# ML estimates for possibly hypothetical materials (not simulated directly)

ML-r2SCAN with HSE06 band edges run on SiGe(100)–SrVO3 interface (remark: this method failed a lab check) finished: Schottky barrier height for electrons = 0.7 eV
ML-r2SCAN run on GeRuIrTe3 in No. 29 finished: estimated energy gap = 0.0 eV